# Estimates from a network trained on simulations for possibly hypothetical materials

crystal & space group & case & theory & remark & result \\
\hline
ScLi$_4$F$_7$ & F-43m, #216 & sulfur replacing fluorine & ML-DFT-HSE06 & further charges may be stable & (1+/0) donor level above the valence band 3.93 eV \\
CaNi2P2 & I4/mmm & P and Ni on each other's sites, charge: 0 & ML-DFT-r2SCAN & - & site-exchange energy for two neighboring atoms 2.72 eV \\
CuZnVBi$_3$O$_{12}$ & R3c, #161 & - & ML-DFT-r2SCAN & - & formation energy per atom -1.22 eV per atom \\
ordered ZnTe$_{0.2}$Se$_{0.8}$(100) surface & I-4m2, #119 & from the bulk band edges & ML-DFT-HSE06 & - & ionization energy 5.89 eV \\
Al$_6$ZnPd$_6$Fe$_4$Sc$_3$ & Pmmm, #47 & - & ML-DFT-r2SCAN & - & K$_0$ 130 GPa \\
a-Te$_{0.79}$Ge$_{0.08}$Si$_{0.07}$Se$_{0.06}$ & - & - & ML-r²SCAN+rVV10 & a learned potential made the glass & volumetric mass density 5.27 g cm⁻³ \\
Sn2PSe & R-3m & - & ML-DFT-r2SCAN & - & predicted band gap 0.00 eV \\
Y14Al7GaIr14Ru3 & Immm & (001) surface & ML-DFT-r2SCAN & - & work function φ 3.12 eV \\
tetragonal CsAuCl$_3$(001)/cubic LiCl(100) heterojunction & - & - & ML-r²SCAN+rVV10 with HSE06 band edges & - & valence band offset (film relative to the substrate) 2.26 eV \\
GaRhTiMg & F-43m, #216 & absolute temperature 300 K & ML-DFT-r2SCAN & - & isotopically pure lattice thermal conductivity 7.6 W m-1 K-1 \\
ordered In$_{0.5}$Al$_{0.5}$P & R3m, #160 & native aluminum interstitial & ML-DFT-HSE06 & further charges may be stable & (1+/0) donor level above the valence band 2.08 eV \\
junction between β-In$_{0.5}$Ga$_{1.5}$O$_3$ and β-Al$_{0.5}$In$_{0.25}$Ga$_{1.25}$O$_3$ on β-Al$_{0.5}$In$_{0.5}$GaO$_3$(001) & - & - & an ML model of a dielectric-dependent hybrid + SOC & this method failed a lab check & valence band offset (first layer relative to the second layer) -0.04 eV \\